These calculated values have been blurred a little, so none is exact.

Our approximate HSE estimate of the E$_b$ (neutral pair from neutral constituents, isolated defects minus complex) for a nearest-neighbor Si$_\text{Al}$–Si$_\text{Al}$ pair in w-AlN is 0.95 eV.
Turning to a nearest-neighbor W$_\text{In}$–Vac$_\text{In}$ pair in InGaZnO$_4$ (No. 10, an ordered alloy) (remark: the host may rearrange around v_In(0)), the approximate HSE E$_b$ (neutral pair from neutral constituents, isolated defects minus complex) amounts to 7.3 eV.
Q: What is the approximate HSE E$_b$ (neutral pair from neutral constituents, isolated defects minus complex) for Y on Al's site next to Zn on Al's site in α-Al2O3 (R-3c)? A: about 0.50 eV.
For a nearest-neighbor Mg$_\text{Al}$–Vac$_\text{O}$ pair in theta-Al$_2$O$_3$, we find the approximate HSE E$_b$ (neutral pair from neutral constituents, isolated defects minus complex) to be 3.46 eV.
Note on a nearest-neighbor C$_\text{Si}$–Ga$_\text{Si}$ pair in diamond cubic Si: E$_b$ (neutral pair from neutral constituents, isolated defects minus complex) with approximate HSE is about 0.2 eV.
The E$_b$ (neutral pair from neutral constituents, isolated defects minus complex) for a nearest-neighbor Si$_\text{C}$–C$_\text{i}$ pair in 4H-SiC (No. 186), according to approximate HSE, is 1.85 eV.
For the E$_b$ (neutral pair from neutral constituents, isolated defects minus complex) of Nb on W's site next to interstitial H in 2H-WSe2 (P63/mmc), approximate HSE yields about 1.9 eV.
If approximate HSE is used for a nearest-neighbor Sc$_\text{Al}$–Sc$_\text{Al}$ pair in wurtzite AlN, the resulting E$_b$ (neutral pair from neutral constituents, isolated defects minus complex) is -0.16 eV.
The approximate HSE result for the E$_b$ (neutral pair from neutral constituents, isolated defects minus complex) of a nearest-neighbor Si$_\text{In}$–Sn$_\text{In}$ pair in cubic InP (No. 216) is -0.55 eV.
For a nearest-neighbor F$_\text{C}$–Ga$_\text{Si}$ pair in 4H-SiC (No. 186), the E$_b$ (neutral pair from neutral constituents, isolated defects minus complex) at the approximate HSE level of theory is about 4.7 eV.
Result for F on O's site next to Sc on Hf's site in HfZrO4 (Pc, an ordered alloy), approximate HSE level, E$_b$ (neutral pair from neutral constituents, isolated defects minus complex): about 5.01 eV.
For reference, the approximate HSE E$_b$ (neutral pair from neutral constituents, isolated defects minus complex) for a nearest-neighbor C$_\text{S}$–P$_\text{S}$ pair in 2H-MoS$_2$ is 0.91 eV.
According to approximate HSE, the E$_b$ (neutral pair from neutral constituents, isolated defects minus complex) for a nearest-neighbor Sr$_\text{Hf}$–H$_\text{i}$ pair in ferroelectric orthorhombic HfO$_2$ equals 4.10 eV.
